Output of a DFT surrogate.

We ran ML-r2SCAN meta-GGA on a La gate on a-Al2O3 (remark: a learned potential made the glass; this method failed a lab check) and found that its effective work function is 3.46 eV. We ran ML-r2SCAN meta-GGA on a largely disordered IrLu gate on a-Al2O3 (remark: a learned potential made the glass; this method failed a lab check) and found that its effective work function is 3.54 eV. When a Mo3Be gate on a-ZrO2 is calculated with ML-r2SCAN meta-GGA (remark: a learned potential made the glass; this method failed a lab check), the effective work function is 4.02 eV. When a crystalline MoPt gate on a-HfSiO4 is calculated with ML-r2SCAN meta-GGA (remark: a learned potential made the glass; this method failed a lab check), the effective work function is 4.77 eV. We ran ML-r2SCAN meta-GGA on a Tl3Pt gate on a-Al2O3 (remark: a learned potential made the glass; this method failed a lab check) and found that its effective work function is 3.81 eV. When HfNb on amorphous HfSiO4 is calculated with ML-r2SCAN meta-GGA (remark: a learned potential made the glass; this method failed a lab check), the effective work function is 3.97 eV. We ran ML-r2SCAN meta-GGA on a crystalline VNbN2 gate on a-Al2O3 (remark: a learned potential made the glass; this method failed a lab check) and found that its effective work function is 3.55 eV. When a Cd3Ru gate on a-ZrO2 is calculated with ML-r2SCAN meta-GGA (remark: a learned potential made the glass; this method failed a lab check), the effective work function is 3.87 eV. When crystalline Au3Cu on amorphous HfSiO4 with 2 O/nm² between them is calculated with ML-r2SCAN meta-GGA (remark: a learned potential made the glass; this method failed a lab check), the effective work function is 5.91 eV. When Ta3Ca on amorphous Al2O3 with 4.5 O/nm² between them is calculated with ML-r2SCAN meta-GGA (remark: a learned potential made the glass; this method failed a lab check), the effective work function is 3.28 eV. When a Sn3Ga gate on a-Al2O3 is calculated with ML-r2SCAN meta-GGA (remark: a learned potential made the glass; this method failed a lab check), the effective work function is 4.22 eV. When a SrSi gate on a-HfO2 is calculated with ML-r2SCAN meta-GGA (remark: a learned potential made the glass; this method failed a lab check), the effective work function is 3.28 eV.